ML estimates for materials that may not exist (not calculations):

crystal  symmetry  theory  elastic constant (C33) [GPa]
Ti3MoV2  P4/mmm, tetragonal  ML-DFT (r2SCAN)  188